Surrogate-model predictions

formula, symmetry, system, functional, remark, result
4H-SiC, -, 1NN complex of a single S atom replacing C with the Cl_C substitutional defect, ML-HSE06, -, binding energy (positive if they attract) (between neutral defects) 0.72 eV
HfO2, -, "W in interstitial configuration, q = +4, monoclinic", ML-predicted HSE06, -, rate-limiting migration barrier 2.73 eV
"Hf0.5Zr0.5O2 in hafnia's polar orthorhombic form, with Hf and Zr in alternate (001) planes", -, Zr monovacancy as a nearest neighbour of Cu at an interstitial site, ML-predicted HSE06, -, charge-conserving binding energy for v_Zr(0) + Cu_i(+2) → v_Zr–Cu_i(+2) 1.88 eV
MgO, Fm-3m, "lanthanum replacing a magnesium atom paired with an extra, interstitial fluorine atom", ML-HSE06, shallow levels aren't counted, energy of the +1/0 transition above the valence band top 0.72 eV
zinc-blende CdTe, -, "diffusing W interstitials, q = +1", ML-estimated HSE06, -, activation energy for migration 1 eV
c-In2O3, -, nearest-neighbour pair of the Cd-on-In substitution and Li at a site normally held by In, ML-HSE06, shallow levels aren't counted, transition level above valence band (+1/0) 0.65 eV
zinc-blende ZnS, F-43m, 1NN complex of the Na_i defect with substitutional Na on the Zn site, estimated HSE06, -, binding energy when E_F lies at the valence band's top 0.66 eV
zinc-blende AlAs, F-43m, B on Al's site next to interstitial H, ML-estimated HSE06, -, binding energy (positive if they attract) (B_Al(0) + H_i(+1) → B_Al–H_i(+1)) 0.42 eV
wurtzite AlN, P63mc, complex of Be in place of one Al atom and a C atom at an interstitial site, estimated HSE06, shallow levels aren't counted, energy of the +1/0 transition above the valence band top 2.71 eV
wurtzite BeO, -, Si_Be substitutional defect and the Be vacancy side by side, ML-estimated HSE06, shallow levels aren't counted, ε(0/-2) referenced to the valence band edge 7.52 eV
zinc-blende SiGe, F-43m, "vanadium (V, which isn't a vacancy) on Ge's site next to interstitial Li, an ordered alloy", ML-estimated HSE06, -, binding energy (positive if they attract) (vanadium_Ge(-1) + Li_i(+1) → vanadium_Ge–Li_i(0)) 0.63 eV
bixbyite Y2O3, -, V_O-Na_i complex, ML-predicted HSE06, -, fixed-charge binding energy for v_O(+2) + Na_i(+1) → v_O–Na_i(+3) -0.44 eV
diamond, -, interstitial F atom in the first coordination shell of the C monovacancy, ML-estimated HSE06, shallow levels aren't counted, thermodynamic charge transition level (+1/0) from the valence band 0.82 eV
"In0.5Ga0.5As, with In and Ga in alternate (001) planes (the real alloy is mostly random)", -, W on the In site paired with an O interstitial, ML-predicted HSE06, -, binding energy when E_F lies at the conduction band's bottom 0.34 eV
monoclinic ZrO2, -, Nb on the Zr site beside Ba in place of one Zr atom, estimated HSE06, shallow levels aren't counted, location of ε(+1/-1) above the valence band edge 1.43 eV
bulk 2H-MoS2, -, Mg_Mo substitutional defect in the first coordination shell of a single Y atom replacing Mo, ML-estimated HSE06, shallow levels aren't counted, ε(0/-1) referenced to the valence band edge 0.08 eV
β-Si3N4, P63/m, K substituting for Si paired with an O_i interstitial, ML-predicted HSE06, -, binding energy (attraction positive) for K_Si(-2) + O_i(0) → K_Si–O_i(-2) 1.67 eV
low quartz (SiO2), -, Hf on Si's site next to Li on Si's site, ML-estimated HSE06, -, energy gain upon Hf_Si(0) + Li_Si(-3) → Hf_Si–Li_Si(-3) 0.42 eV
bixbyite Sc2O3, -, Mo_Sc-S_O complex, surrogate HSE06, shallow levels aren't counted, energy of the -2/-3 transition above the valence band top 5.64 eV
zinc-blende GaAs, -, As on Ga's site next to interstitial Fe, ML-estimated HSE06, shallow levels aren't counted, location of ε(+2/+1) above the valence band edge 0.46 eV
c-BN, -, Li_B substitution beside Cl replacing a N atom, ML-predicted HSE06, -, binding energy (positive if they attract) (Cl_N(+2) + Li_B(-2) → Cl_N–Li_B(0)) 3.53 eV
β-Ga2O3, C2/m, F at an interstitial site paired with an interstitial Na atom at nearest-neighbour distance, surrogate HSE06, -, defect-pair binding energy for F_i(-1) + Na_i(+1) → F_i–Na_i(0) 0.85 eV
ZnTe, F-43m, extra Mn atom between lattice sites as a nearest neighbour of the P-on-Zn substitution, estimated HSE06, -, reaction energy gain for P_Zn(+1) + Mn_i(+1) → P_Zn–Mn_i(+2) 0.26 eV
wurtzite GaN, P63mc, Si_Ga-Mn_i pair, ML-predicted HSE06, shallow levels aren't counted, CBM-referenced depth of ε(+3/+2) 2.18 eV
cubic InP, F-43m, substitutional zinc on the indium sublattice beside potassium substituting for indium, estimated HSE06, shallow levels aren't counted, ε(+1/-1) referenced to the valence band edge 0.23 eV
silicon, -, "nearest-neighbor pair of a Mn interstitial and an extra, interstitial Co atom", surrogate HSE06, -, binding energy of the complex formed via Co_i(+1) + Mn_i(+1) → Co_i–Mn_i(+2) 0.06 eV
α-Al2O3, -, Nb_Al substitution beside a C atom occupying an O site, estimated HSE06, -, binding energy (Fermi level at mid-gap) 2.69 eV
TaN, P-6m2, "Cl migration by the vacancy mechanism, WC-type, on Ta's site, paired with a vacancy of Ta", ML-r2SCAN, -, migration barrier 3.82 eV
InGaZnO4, P2/m, "1NN complex of a single Hf atom replacing Zn with Nb substituting for Zn, an ordered alloy", ML-predicted HSE06, -, binding energy evaluated at the valence band's top -1.41 eV
rutile (TiO2), -, complex of substitutional arsenic on the titanium sublattice and a carbon atom occupying an oxygen site, estimated HSE06, -, binding energy (positive if they attract) (As_Ti(+1) + C_O(-2) → As_Ti–C_O(-1)) 1.01 eV
alpha-quartz GeO2, -, first-neighbour pair formed by the Ga_Ge substitutional defect and Cr at an interstitial site, ML-estimated HSE06, shallow levels aren't counted, thermodynamic +2/+1 level above the valence band 0 eV
Cu2O, Pn-3m, Cu vacancy paired with N occupying one O site at nearest-neighbour distance, surrogate HSE06, -, binding energy of the neutral pair 1 eV